Compound; Space group; Theory; Remark; Result
Ce3Ta3Te5N; R-3; ML-r²SCAN+rVV10; -; interband contribution to ε2 at 5 eV 9.7
Sc2Te4O15; P-1; ML-r²SCAN shifted to the HSE06 gap; -; long-wavelength birefringence 0.057
W8Sn2Si; C2/m; ML-r2SCAN; -; spectral width of the indefinite-permittivity range 0.000 eV
MnFe4Co; F-43m; ML-r2SCAN; probably metallic, and in good metals electrons carry most of the heat; κph,min 1.30 W/(m K)
Ca5Ga2PdRh3; P1; ML-r2SCAN; -; interband contribution to ε2 at 3 eV 8.7
Y15Al2Zn12In6Ag; C2; ML-r2SCAN; probably metallic, and in good metals electrons carry most of the heat; κph,min 0.660 W/(m K)
Pt6Ge5; P2_1/m; ML-r2SCAN; -; single-crystal elastic constant C11 250 GPa
Mg(NH3)2Cl2; Imma; ML-r²SCAN+rVV10; -; transverse sound velocity 2.63 km/s